ML estimates for real and hypothetical materials (not first-principles results)

Calculations on the point defect F_O in rhombohedral Bi6WO12 [R-3] (at the defect's most favorable μ limit) with ML-r2SCAN+rVV10 with HSE06 band edges (remark: further charges may be stable) yield a defect formation energy at mid-gap of -0.07 eV.
With ML-r2SCAN+rVV10, we obtain for rhombohedral RbLaSe2(10-14) on a hexagonal NbSe2(0001) substrate (remark: this method failed a lab check) an ideal work of separation (W_sep) of 0.41 J m⁻².
Calculations on triclinic Ga7V3O18 [P-1] with ML-r2SCAN yield a bulk modulus B of 124 GPa.
With ML-r2SCAN+rVV10, we obtain for melt-quenched amorphous silicon strontium zinc oxide (Si0.86Sr0.07Zn0.07O1.86) (remark: a learned potential made the glass) a mass per unit volume of 2.54 g/cm3.
With ML-r2SCAN, we obtain for boron in aluminum at 700 K a GB segregation free energy of -0.78 eV.
With ML-HSE06 on a learned potential's paths, we obtain for migration of the magnesium vacancy in rhombohedral Mg2Hf7S16 [R-3] (ion charge: 2, path: the easiest) a diffusion barrier of 1.18 eV.
Calculations on monoclinic YNbO4 [P2/c] with ML-r2SCAN yield a total (electronic + ionic) dielectric constant of 18.0.
Calculations on trigonal In2Te [P-3m1] with ML-r2SCAN+rVV10 yield a bulk modulus B of 33.5 GPa.
Calculations on monoclinic La7Os4C9 [C2/m] with ML-r2SCAN yield an estimated band-gap energy of 0.00 eV.
Calculations on Li2WTcO6 [Cm] with ML-r2SCANh yield a total (electronic + ionic) dielectric constant of 27.9.
Calculations on the (211) surface of CuCd2AlS4 [I-42m] with ML-r2SCAN+rVV10 yield a surface energy per unit area of 0.75 J m⁻².
Calculations on FeAs4 [P-1] with ML-r2SCAN yield an electronic part of the relative permittivity at the r²SCAN level of 20.6.
With ML-r2SCAN with HSE06 band edges, we obtain for TaNi2Ga on a ZnO(10-10) substrate (remark: this method failed a lab check) an Ec − EF at the interface of -0.16 eV.
With ML-r2SCAN+U, we obtain for YTa3(PO4)6 [R3] an estimated band-gap energy of 4.33 eV.
With ML-r2SCAN, we obtain for the HfO2–crystalline Ru3Pt interface, with 7 interfacial O atoms per nm² (remark: a learned potential made the glass; this method failed a lab check) an effective work function of 5.86 eV.
Calculations on the La0.5Bi0.5Ga0.5Y0.5O3/SrSnO3 heterojunction, coherently strained to (001)-oriented PbHfO3 with an ML model of a dielectric-dependent hybrid with spin–orbit coupling (remark: this method failed a lab check) yield a ΔEc (second layer relative to the first layer) of -1.19 eV.
Calculations on the point defect F_Se in monoclinic Ra5SeS4 [C2/m] with ML-r2SCAN with HSE06 band edges (remark: further charges may be stable) yield a transition level ε(1+/0) measured from the VBM of 3.00 eV.
Calculations on phosphorus in rhodium at 450 K with ML-r2SCAN yield a GB segregation free energy of -1.51 eV.
With ML-r2SCAN+rVV10, we obtain for tetragonal Fr4KBr5 [I4/m] an effective mass of electrons of 0.34 mₑ.
Calculations on tetragonal La2Al7Si [P-4m2] with ML-r2SCAN yield a ΔEf of -0.38 eV atom⁻¹.
Calculations on rhombohedral AlF3(01-12) on an orthorhombic Ba2ZnSb2(010) substrate with ML-r2SCAN+rVV10 with HSE06 band edges yield a ΔEv (film relative to the substrate) of -7.25 eV.
Calculations on Te in Cu at 500 K with ML-r2SCAN yield a GB segregation free energy of -0.96 eV.
With ML-r2SCAN+rVV10 with HSE06 band edges, we obtain for cubic BaZrO3(100) on a monoclinic TiS3(001) substrate a ΔEv (film relative to the substrate) of -0.26 eV.
Calculations on the point defect Sr_Ag in triclinic Ag3Cu3P2S8 [P1] (at the defect's most favorable μ limit) with ML-r2SCAN with HSE06 band edges (remark: further charges may be stable) yield a defect formation energy at mid-gap of 1.81 eV.